Neural-network predictions for real and hypothetical materials (not calculations).

Calculations on BaTcCu [P21/m] with ML-DFT (r2SCAN) yield a maximum plasma energy ħω_p of 3.29 eV.
Calculations on Si1 Sn1 V1 [P4/nmm] with ML-r2SCAN+rVV10 yield a maximum plasma energy ħω_p of 4.07 eV.
With ML-DFT (r2SCAN), we obtain for Al1 Hf1 La2 N1 [P4/mmm] a maximum plasma energy ħω_p of 3.80 eV.
Calculations on Au4 Ni1 Rh5 Sr10 [Cmce] with ML-DFT (r2SCAN) yield a maximum plasma energy ħω_p of 2.63 eV.
Calculations on Al6 Ti9 W1 [C2/m] with ML-DFT (r2SCAN) yield a maximum plasma energy ħω_p of 2.02 eV.
With ML-DFT (r2SCAN), we obtain for Ga3 Rh1 [P4_2/mnm] a maximum plasma energy ħω_p of 2.49 eV.
With ML-DFT (r2SCAN), we obtain for YAgGa3 [I4mm] a maximum plasma energy ħω_p of 4.88 eV.
With ML-DFT (r2SCAN), we obtain for Nb12 Pt3 Ru1 [Pmmm] a maximum plasma energy ħω_p of 2.92 eV.
With ML-DFT (r2SCAN), we obtain for C3 Hf4 Sb1 [P6_3/mmc] a maximum plasma energy ħω_p of 4.85 eV.
Calculations on Nb2 Pd1 Se7 [C2/m] with ML-r2SCAN+rVV10 yield a maximum plasma energy ħω_p of 2.05 eV.
Calculations on Au4 Fe1 Ge1 Ru2 Y4 [Imma] with ML-DFT (r2SCAN) yield a maximum plasma energy ħω_p of 2.91 eV.
With ML-DFT (r2SCAN), we obtain for B1 Rh2 Zn2 [Cmcm] a maximum plasma energy ħω_p of 5.04 eV.
Calculations on Hf6 N1 P2 [C2/m] with ML-DFT (r2SCAN) yield a maximum plasma energy ħω_p of 3.91 eV.
Calculations on Cu1 Li1 Te3 Y1 [P2_1/m] with ML-r2SCAN+rVV10 yield a maximum plasma energy ħω_p of 3.09 eV.
Calculations on Ce1 Cr4 Mg1 Se8 [R3m] with ML-r2SCAN+rVV10 yield a maximum plasma energy ħω_p of 0.89 eV.
With ML-DFT (r2SCAN), we obtain for C2 Cr1 Nb4 [Cmcm] a maximum plasma energy ħω_p of 3.42 eV.
Calculations on Ag2 Ga1 Mg8 Ru9 Ti4 [Cmcm] with ML-DFT (r2SCAN) yield a maximum plasma energy ħω_p of 4.05 eV.
Calculations on Al6 Cu1 Fe5 [Cmmm] with ML-DFT (r2SCAN) yield a maximum plasma energy ħω_p of 2.76 eV.
With ML-DFT (r2SCAN), we obtain for As6 Ca3 Hf2 Zr1 [P6_3/mmc] a maximum plasma energy ħω_p of 2.18 eV.
With ML-DFT (r2SCAN), we obtain for Au1 Pt7 Sn4 Te4 [P-4] a maximum plasma energy ħω_p of 3.76 eV.
With ML-DFT (r2SCAN), we obtain for As3 Ca2 Ga1 Rh4 [P-4m2] a maximum plasma energy ħω_p of 3.97 eV.
Calculations on In2HgPoGe2 [P4/nmm] with ML-DFT (r2SCAN) yield a maximum plasma energy ħω_p of 4.07 eV.
With ML-DFT (r2SCAN), we obtain for Ag12 Cu6 Sn1 W2 Zn3 [P1] a maximum plasma energy ħω_p of 4.78 eV.
With ML-DFT (r2SCAN), we obtain for Mn9 Pb2 Sc1 [C2] a maximum plasma energy ħω_p of 1.52 eV.